# Estimates from a network trained on simulations for real and hypothetical materials (not simulated directly)

SrCu7Zn5 [P1]; ML-r²SCAN; plasma frequency 5.01 eV